# ML estimates for possibly hypothetical materials

ZrOs on AlN(0001) / ML-DFT (r2SCAN) / interfacial energy γ 2.41 J/m2
IrGe–AlN(101̄0) interface / ML-DFT (r2SCAN) / interfacial energy γ 2.17 J/m2
In–AlAs(001) interface / ML-DFT (r2SCAN) / interfacial energy γ 0.42 J/m2
Nb4N5 on InGaP2(110) / ML-DFT (r2SCAN) / interfacial energy γ 1.63 J/m2
ZrAl₃–ZnTe(001) interface / ML-DFT (r2SCAN) / interfacial energy γ 0.89 J/m2
Zn–AlP(110) interface / ML-DFT (r2SCAN) / interfacial energy γ 0.84 J/m2
AuGa on 4H-SiC(000-1) / ML-DFT (r2SCAN) / interfacial energy γ 1.56 J/m2
YGa2 on c-BN(110) / ML-DFT (r2SCAN) / interfacial energy γ 3.10 J/m2